| formula | symmetry | case | method | remark | result |
|---|---|---|---|---|---|
| orthorhombic Al₂Ca₂O₅ | Fmmm | H interstitial (Hᵢ), in the growth that favours it most | ML-r2SCAN with HSE06 band edges | further charges may be stable | formation energy with Fermi level in mid gap 1.38 eV |
| ScBO3 | R-3c | Ba on O's site, in the growth that favours it most | ML-r2SCAN with HSE06 band edges | further charges may be stable | formation energy with Fermi level in mid gap 4.93 eV |
| monoclinic InCd₂AgS₄ | Cc | Ag antisite on the Cd site (AgCd), in the growth that favours it most | ML-r2SCAN with HSE06 band edges | further charges may be stable | formation energy with Fermi level in mid gap 0.45 eV |
| CdZnGe$_2$P$_4$ | I$\bar{4}$ | substitutional dysprosium on the germanium site, in the growth that favours it most | ML-r2SCAN with HSE06 band edges | further charges may be stable | formation energy with Fermi level in mid gap 2.18 eV |
| orthorhombic SnTiY₂O₇ | Imma | O self-interstitial (Oᵢ) | an ML model of the study of a defect (r2SCAN, against HSE06's band edges) | further charges may be stable | defect's formation energy in mid-gap, under the growth that favours it 1.57 eV |
| GeSe | Pnma | N on Se's site, in the growth that favours it most | ML-r2SCAN+rVV10 with HSE06 band edges | further charges may be stable | formation energy with Fermi level in mid gap 1.85 eV |
| tetragonal ordered ZnGe₀.₅Si₀.₅As₂ | I4̄ | Ge antisite on the Si site (GeSi), in the growth that favours it most | ML-r2SCAN with HSE06 band edges | further charges may be stable | formation energy with Fermi level in mid gap -0.04 eV |
| monoclinic ordered SiTe₀.₅S₁.₅ | Cm | S antisite on the Te site (STe), in the growth that favours it most | ML-r2SCAN+rVV10 with HSE06 band edges | further charges may be stable | formation energy with Fermi level in mid gap -0.09 eV |
| orthorhombic AlInCa₂O₅ | Cmc2₁ | Ca antisite on the In site (CaIn), in the growth that favours it most | ML-r2SCAN with HSE06 band edges | further charges may be stable | formation energy with Fermi level in mid gap 0.19 eV |
| monoclinic ordered Ge₀.₃₁₂₅Si₀.₆₈₇₅ | Cm | B replacing Ge (BGe), in the growth that favours it most | ML-r2SCAN with HSE06 band edges | further charges may be stable | formation energy with Fermi level in mid gap 0.60 eV |
| orthorhombic CuYBaSe₃ | Cmcm | H interstitial (Hᵢ), in the growth that favours it most | ML-r2SCAN+rVV10 with HSE06 band edges | further charges may be stable | formation energy with Fermi level in mid gap 1.90 eV |
| B4C | Cm | Be on B's site | an ML model of the study of a defect (r2SCAN, against HSE06's band edges) | further charges may be stable | defect's formation energy in mid-gap, under the growth that favours it 0.46 eV |